The numbers that follow are not calculations or measurements: all are machine-learned estimates of what the specified method would give. Some random noise has been added.

ML-r2SCAN+rVV10 puts the work of separation (relaxed, with the impurity staying on whichever surface gives the lower energy) for the interface between Pd(111) and OsO2(110) (rutile structure) containing 5.0 F atoms per square nanometre (remark: this method has passed no lab check, and failed one on pairs that react) at about 1.6 J/m².
Applied to the Al3Sc(111)/C49-type TiSi2(111) stack with 1.1e15 atoms/cm² of F between the layers (remark: not checked against measurements), ML-r2SCAN gives the relaxed film-substrate work of separation as 0.1 J/m².
ML-r2SCAN interfacial work of separation (both surfaces relaxed, impurity retained by the one that binds it more strongly) for the Fe(110)/O-ended delafossite-type PdCoO2(0001) interface after the addition of Mn impurities at 7.3e14 cm⁻² (remark: not checked against measurements): 3.2 J/m².
[ML-r2SCAN] The relaxed work of separation for an overlayer of Pd(111) on Ti-ended aluminium diboride-type TiB2(0001) with 12.6 atoms/nm² of C at the buried interface (remark: not checked against measurements) is 2.48 J/m2.
As for Sb(0001) on Si-ended W5Si3-type W5Si3(110) with C at 10.5 atoms per nm² trapped beneath the film (remark: this method has passed no lab check, and failed one on pairs that react), the impurity-modified work of separation with ML-r2SCAN+rVV10 comes out at about 0.4 J/m2.
The value we adopt for the ML-r2SCAN work of separation of a layer of Sn(100) on a substrate of W2C(111) (ζ-Fe2N structure) with H at a coverage of 0.70 ML sandwiched between them (remark: not checked against measurements) is 1.2 J/m2.
